# Predictions of a model fitted to DFT (not first-principles results)

Compound; Space group; System; Theory; Ionization energy [eV]
CsNH2(111) surface; No. 11; from the bulk band edges; ML-HSE06 hybrid DFT; 3.63